* Ru₃Ir electrode on amorphous hafnium oxide, interfacial oxygen 7 nm⁻²: ML-r²SCAN (remark: a learned potential made the glass) unrelaxed W_sep 1.96 J m-2
* Ca₃Sn electrode on amorphous alumina: ML-r²SCAN (remark: a learned potential made the glass) unrelaxed W_sep 2.59 J m-2
* VRu electrode on amorphous zirconia: ML-r²SCAN (remark: a learned potential made the glass) unrelaxed W_sep 3.05 J m-2
* Mn3Sr on amorphous Al2O3: ML-r²SCAN (remark: a learned potential made the glass) unrelaxed W_sep 1.99 J m-2